Crystal & Symmetry & Method & States at the Fermi level [per eV per atom] \\
\hline
Co5Pt2 & C2/m & ML-DFT-r2SCAN & 0.77 \\